# Approximate values from a learned model for known or invented materials (not calculations)

Task: estimate the ML-r²SCAN+rVV10 result for Ni₅P₂Se₄ in bilayer form (remark: this method failed a lab check).
Answer: work of separation 0.410 J/m²